Task: estimate the ML-r2SCAN+U result for KMnZrF7 (space group Cmcm).
Answer: effective mass of electrons 18.4 m_e

Task: estimate the ML-r²SCAN result for CuBaRe2O8 (space group C2/c).
Answer: effective mass of electrons 4.2 m_e

Task: estimate the ML-r2SCAN+rVV10 result for Sr2CaUS6 (space group P21/c).
Answer: effective mass of electrons 19.8 m_e

Q: What does ML-r2SCAN+rVV10 give for C6H12BaO12Se2 (space group P-1)?
A: The effective mass of electrons is 5.3 m_e.

Q: What does ML-r2SCAN+rVV10 give for K4Rb3MoI3O5 (space group Immm)?
A: The effective mass of electrons is 4.2 m_e.

Task: estimate the ML-r²SCAN result for Rb4V2O7 (space group P-3m1).
Answer: effective mass of electrons 5.3 m_e

Task: estimate the ML-r²SCAN result for KC2PO4N4H6 (space group Fdd2).
Answer: effective mass of electrons 5.2 m_e

Q: What does ML-r²SCAN give for Li5AlO4 (space group P21/m)?
A: The effective mass of electrons is 0.59 m_e.